Within ML-DFT-r2SCAN, CaRhPa2O8 (Immm) is found to have a formation energy of -3.0 eV/atom.

Within ML-r²SCAN with HSE06's shift, glassy HfSiZrYO$_x$ (Hf:Si:Zr:Y = 48:37:10:5) (remark: a learned potential made the glass; this method failed a lab check) is found to have a predicted Tauc gap of 5.7 eV.

glassy SiLiYO$_x$ (Si:Li:Y = 57:30:13) was studied in ML-DFT-r2SCAN (remark: a learned potential made the glass), where its static dielectric constant equals 6.9.

Within ML-DFT-r2SCAN, scandium hydroxide (P2$_1$2$_1$2$_1$, No. 19) is found to have a static dielectric constant of 11.

Ag3Se3Sm (P1, triclinic) was studied in ML-DFT-r2SCAN, where its electronic permittivity by r2SCAN equals 9.

CaSm$_2$O$_4$ (Pbam, No. 55) was studied in ML-DFT-HSE06, where its static dielectric constant equals 20.

Cu$_2$MgGeTe$_3$S (Cm, No. 8) was studied in ML-r²SCAN and r²SCAN+rVV10, where its static dielectric constant equals 13.

Within ML-r²SCAN with HSE06 band edges, Al incorporated on the Si sublattice (Al$_{Si}$) in ZnSiNP (Cc, No. 9) (remark: further charges may be stable) is found to have a transition level above valence band (+1/0) of 0.0 eV.

ZnGa$_4$Sb$_4$S (R3m, No. 160) was studied in ML-DFT-r2SCAN, where its bulk modulus equals 56 GPa.

Within ML-r²SCAN+rVV10 with HSE06 band edges, the Cu$_3$Au(111)/rock salt-structured LiCl(110) interface is found to have an electron barrier of 4.1 eV.

Within ML-DFT-r2SCAN, DyGe2Ru2 (I4/mmm, tetragonal) is found to have a formation energy of -0.7 eV/atom.

glassy In–Te–Se (29 at.% In, 26 at.% Te and 45 at.% Se) was studied in ML-r²SCAN+rVV10 (remark: a learned potential made the glass), where its density equals 5.5 g/cm³.